Approximate values from a learned model for possibly hypothetical materials.

With an ML model of the study of adsorption in HSE06 (starting from r²SCAN's structures), we obtain for the orthorhombic In2Zn2LaCa2 (100) surface (space group Amm2) a HSE06 ΔE_ads(H) of -0.60 eV.
Calculations on the rhombohedral BaGeB2O6 (10-14) surface (space group R-3) with an ML model of the study of adsorption in HSE06 (starting from r²SCAN's structures) yield an OH adsorption energy (HSE06) of 2.01 eV.
Calculations on the tetragonal AlInRh2 (001) surface (space group P4/mmm) with an ML model of the study of adsorption in HSE06+D4 (starting from r²SCAN+rVV10's structures) yield a HSE06-D4 adsorption energy of CO of -0.69 eV.
Calculations on the tetragonal In6AuBa (101) surface (space group P4/mmm) with ML-r2SCAN yield a DFT-r2SCAN adsorption energy of atomic sulfur of -1.38 eV.